Estimates from a network trained on simulations for real and hypothetical materials (not simulated directly):

ML-r²SCAN gives the (110) surface of La3AsS3 (P41) an ionization energy of 4.5 eV.
ML-r²SCAN, quasi-harmonic to first order predicts that ScNb$_3$O$_6$ (P6$_3$22, no. 182) has an average linear CTE at 300 K (r2SCAN) of 6 10⁻⁶/K.